Estimates only: a machine-learned model predicted what each named method would give, and no value below is a calculation or measurement. Some random noise has been added.

The surrogate r2SCAN number for the segregation energy (best interface site versus semiconductor bulk, negative values favour pile-up) of an interface between Ag3Sn and Ge(001) containing one Al atom in place of a host Ge atom (remark: an idealized interface) is -0.5 eV.
Surrogate r2SCAN predicts the interface segregation energy (referenced to the dopant inside the semiconductor, negative if the best interface site attracts it) for substitutional S at the boundary between Si(111) and a film of Os (remark: an idealized interface) to be -2.2 eV.
If you need the segregation energy (final minus initial energy as the dopant leaves the semiconductor interior for the best interface site) for the O_i defect at the interface of Si(001) with an overlayer of Cu2As (relaxed from COD 1527863) (remark: an idealized interface), surrogate r2SCAN gives 0.1 eV.
Estimated segregation energy (energy change on moving the dopant from inside the semiconductor to its most stable interface site) for a single Sc interstitial where Sn meets SiGe(110) (remark: an idealized interface) (surrogate r2SCAN): -1.8 eV.
The surrogate r2SCAN value of the segregation energy (dopant energy at the best interface site minus that inside the semiconductor) for C substituting for Si where TiRh3 (relaxed from COD 1537861) meets Si(001) (remark: an idealized interface) is -0.4 eV.
The surrogate r2SCAN data give the bulk-to-interface transfer energy (dopant energy at the best interface site minus that in the semiconductor) for ScNiSi (relaxed from COD 1523283) on Si(111) with the N interstitial at the interface (remark: an idealized interface) as -2.32 eV.
We report the surrogate r2SCAN best-site segregation energy (interface minus semiconductor interior) for an extra H atom between lattice sites at an interface site in the NiZn/Si(001) stack (remark: an idealized interface) as -1.26 eV.
Modelling substitutional N on the Si site at the interface of GdSi on Si(110) (remark: an idealized interface) with surrogate r2SCAN, one finds that the dopant segregation energy is about -3.1 eV.
Within the surrogate r2SCAN approximation, the dopant segregation energy (positive if the dopant prefers the semiconductor interior to every interface site) for the Zr_i defect at an interface site in the Ti3Pt5/Si(110) stack (remark: an idealized interface) takes the value -2.9 eV.
Q: What is the surrogate r2SCAN segregation energy for Bi at a site normally held by Ge at the interface between amorphous Ga2O3 and Ge(001) (remark: an idealized interface; a learned potential made the glass)? A: about -0.48 eV.
This section concerns a single Ta interstitial sitting between the PdSn4 film and the Si(110) surface (remark: an idealized interface), whose segregation energy in surrogate r2SCAN is -1.6 eV.
For a single In atom replacing Si where YGa2 (relaxed from COD 1523117) meets Si(111) (remark: an idealized interface), the surrogate r2SCAN bulk-to-interface transfer energy (dopant energy at the best interface site minus that in the semiconductor) is -1.1 eV.
The segregation energy (negative when the best interface site is more stable than a site inside the semiconductor) obtained with surrogate r2SCAN for an extra O atom between lattice sites at an interface site in the amorphous ScTaO4/Si(001) stack (remark: an idealized interface; a learned potential made the glass) is about -1.42 eV.
The predicted interfacial segregation energy (energy at the preferred interface site, taking the semiconductor interior as zero) for the Ti_i defect at the Ru2Si/Ge(110) interface (remark: an idealized interface), using surrogate r2SCAN, is -3.68 eV.
For the interfacial dopant segregation energy for Be on a host lattice site at the interface of Si(110) with an overlayer of IrSn2 (remark: an idealized interface), the surrogate r2SCAN value is about -1.93 eV.
